# Neural-network predictions for real and hypothetical materials

In2PdNb2 [I41/amd] | ML-r²SCAN | intensity reflection coefficient at 633 nm 54.8 %
Bi2PdNiBa [P21/m] | ML-r²SCAN | intensity reflection coefficient at 633 nm 45.5 %
CoGd2Si2 [C2/m] | ML-r²SCAN | intensity reflection coefficient at 633 nm 46.2 %
IrZn2Pt2CoHf3 [Amm2] | ML-r²SCAN | intensity reflection coefficient at 633 nm 51.4 %